Approximate values from a learned model.

[ML-r²SCAN] Hf4Fe7Si (P-3m1): size of the spin polarisation at Fermi level = 6.1 %
[ML-r²SCAN] Mg2MnRu5B2 (P4/mbm): size of the spin polarisation at Fermi level = 0.1 %
[ML-r²SCAN] RbV3S6 (P-1): size of the spin polarisation at Fermi level = 90.0 %
[ML-r²SCAN] VO6Co (I4/mmm): size of the spin polarisation at Fermi level = 20.7 %
[ML-r²SCAN] TaNiC (R-3m): size of the spin polarisation at Fermi level = 5.2 %
[ML-r²SCAN] YAu3Cr3 (P1): size of the spin polarisation at Fermi level = 0.8 %
[ML-r²SCAN] VRhNi2 (P-3): size of the spin polarisation at Fermi level = 11.7 %
[ML-r²SCAN] Ga2IrO5 (P21/c): size of the spin polarisation at Fermi level = 1.5 %